Machine-learning estimates, not calculations

Formula & Space group & System & Functional & Result \\
\hline
wurtzite GaN & - & Be substituting for Ga adjacent to substitutional Se on the N site & ML-estimated HSE06 & binding energy for all-neutral constituents 4.03 eV \\
HfO2 & Pca21 & one Sn atom in place of a host Hf atom immediately neighbouring one O atom in an interstitial position & ML-estimated HSE06 & complex binding energy with E_F at the conduction band's bottom 0.24 eV \\
α-Al2O3 & - & Na atom occupying an Al site next to interstitial Mn & ML-HSE06 & binding energy associated with Na_Al(-2) + Mn_i(+3) → Na_Al–Mn_i(+1) 3.3 eV \\
quartz (SiO2) & P3221 & complex of the Br_O substitutional defect and substitutional F on the O site at nearest-neighbour separation & ML-HSE06 & binding energy (positive if they attract) (Fermi level at mid-gap) -0.05 eV \\
wurtzite AlN & - & complex of beryllium in place of one aluminum atom and substitutional tantalum on the aluminum sublattice & surrogate HSE06 & neutral complex dissociation energy 4.11 eV \\
CuAu-I ordered InGaAs2 & P-4m2 & Ti_In-Fe_i complex, an ordered alloy & estimated HSE06 & energy gain upon Ti_In(+1) + Fe_i(+1) → Ti_In–Fe_i(+2) -0.21 eV \\
bixbyite In2O3 & Ia-3 & S on the O sublattice paired with Nb occupying one In site at nearest-neighbour distance & ML-predicted HSE06 & binding energy (positive if they attract) (between neutral defects) -0.07 eV \\
HfZrO4 & Pc & P_O-Sc_Zr complex, an ordered alloy & estimated HSE06 & binding energy (positive if they attract) (P_O(+3) + Sc_Zr(-1) → P_O–Sc_Zr(+2)) 1.05 eV \\